Formula  Space group  Case  Functional  Remark  Result
In$_2$SnO$_5$  C2/c, monoclinic  neutral oxygen-site vacancy, O-rich growth conditions  ML-r2SCAN  -  E$_{form}$ 3.92 eV
(001)-oriented Tl$_3$In$_2$Se$_6$ surface  Fddd, orthorhombic  -  ML-r2SCAN+rVV10  -  γ$_{surf}$ 0.28 J/m2
1L WS$_2$/PtTe$_2$ interface  -  -  ML-r2SCAN+rVV10  -  unrelaxed work of adhesion 0.27 J/m2
a-S-As-Ge (27 at.% As and 8 at.% Ge, balance S)  -  -  an ML model of a learned potential  -  specific mass 2.74 g/cm³
orthorhombic AuSn$_4$(010) deposited on tetragonal Sr$_2$TiO$_4$(001)  -  -  ML-r2SCAN+rVV10 with HSE06 band edges  this method failed a lab check  n-type SBH 0.56 eV
monoclinic Bi$_2$Se$_3$O$_{10}$(100)/TiO$_2$(100) [P4$_2$/mnm] interface  -  -  ML-r2SCAN+rVV10 with HSE06 band edges  -  barrier height for holes going from Bi$_2$Se$_3$O$_{10}$ to TiO$_2$ -0.65 eV
(010)-oriented Be$_2$Ga$_3$As$_3$Te$_2$ surface  Imm2, orthorhombic  -  an ML model of the study of adsorption in HSE06 (starting from r2SCAN's structures)  -  F adsorption energy (HSE06) -0.29 eV
Ni$_7$Mn$_8$Ga  Pm-3m, cubic  -  ML-PBEsol  -  shear modulus 79 GPa